Q: What does ML-r2SCAN+rVV10 with HSE06 band edges give for YTaO4(−111) (M′-fergusonite type) covered by Rh(111)?
A: The barrier height ΦBn is 2.27 eV.

Q: What does ML-DFT-r2SCAN give for the calcium–beryllium anti-site defect pair in Be13Ca (space group Fm-3c) (charge: 0)?
A: The antisite pair formation energy (nearby sites) is 5.05 eV.

Task: estimate the ML-r2SCAN+rVV10 result for orthorhombic CaTiO3(010) on cubic PbTe(100) (remark: this method failed a lab check).
Answer: work of separation (WoS) 0.58 J/m2

Task: estimate the ML-DFT-r2SCAN result for La5Re3N8 (space group P4/mmm).
Answer: modulus of rigidity (G) 89 GPa

Task: estimate the ML-r2SCAN with HSE06 band edges result for V_{Se} in GePSe (space group P21/c) (remark: further charges may be stable).
Answer: (+/0) donor level above the valence band 0.31 eV

Q: What does ML-DFT-HSE06 give for S_{O} in Rh2O3(II)-type Ga2O3 (remark: further charges may be stable)?
A: The (+/0) donor level above the valence band is 1.64 eV.

Q: What does ML-DFT-r2SCAN give for amorphous Y0.46Si0.41Sr0.13O1.64 (remark: a learned potential made the glass)?
A: The estimated gap with tail states is 4.48 eV.

Task: estimate the ML-r2SCAN+U result for the (10-13) surface of Ta2NiCa3O9 (space group P-3m1).
Answer: E_surf 1.20 J/m2

Q: What does ML-DFT-r2SCAN give for Pa9LiO20 (space group P-1)?
A: The estimated VBM–CBM gap is 0.00 eV.

Q: What does ML-DFT-r2SCAN give for Zn2CoCe (space group Cmcm)?
A: The heat of formation is -0.24 eV/atom.

Task: estimate the ML-DFT-r2SCAN result for GaZn3N3 (space group P2/m) (at 300 K).
Answer: lattice thermal conductivity without isotope scattering 3.3 W/m-K

Q: What does ML-DFT-r2SCAN give for the (110) surface of Ag2ZnF4 (space group Pbam)?
A: The E_surf is 0.48 J/m2.

Task: estimate the ML-DFT-PBEsol result for the (001) surface of Fe5Ba2S9 (space group P4/mmm).
Answer: E_surf 0.37 J/m2

Task: estimate the ML-DFT-r2SCAN result for AuCoY (space group C2/m).
Answer: bulk elastic modulus 101 GPa

Q: What does ML-r2SCAN+rVV10 give for Bi2ZnCa2 (space group Cmc21)?
A: The modulus of rigidity (G) is 21.4 GPa.

Task: estimate the ML model of a learned potential result for amorphous Si0.81Y0.16Al0.03O1.9.
Answer: density (d) 2.63 g/cm³